Neural-network predictions for real and hypothetical materials:

ML-DFT (r2SCAN) run on ScAgAl (Pnma), single Ag ↔ Al site swap, charge: 0 finished: site-exchange energy for two neighboring atoms = 0.34 eV
ML-DFT (r2SCAN) run on CrSi (Pm-3m), single Cr ↔ Si site swap, charge: 0 finished: site-exchange energy for two neighboring atoms = 1.50 eV